crystal; space group; functional; root-mean-square Fermi velocity [×10⁵ m/s]
Th₂GaAs; I4₁/amd, #141; ML-r2SCAN+rVV10; 3.71
Sn₃Fe₂Cr₇; R3̄m, #166; ML-r2SCAN; 1.97